Machine-learning estimates, not calculations

| Compound | Symmetry | Case | Functional | Result |
|---|---|---|---|---|
| germanium | - | Zn at a Ge site beside substitutional Sn on the Ge sublattice | estimated HSE06 | binding energy, neutral complex from neutral partners 0.1 eV |
| 3C-SiC | - | N on C's site next to interstitial Co | ML-HSE06 | energy lowering upon pairing, N_C(+1) + Co_i(+1) → N_C–Co_i(+2) -0.58 eV |
| HfSiO4 | I41/amd | Ag on the Si site paired with Zn at a Hf site | ML-estimated HSE06 | binding energy (attraction positive) for Ag_Si(0) + Zn_Hf(-1) → Ag_Si–Zn_Hf(-1) 1.27 eV |
| α-quartz SiO2 | - | Al_Si-Fe_Si complex | ML-predicted HSE06 | binding energy for E_F pinned at the conduction band's bottom -1.15 eV |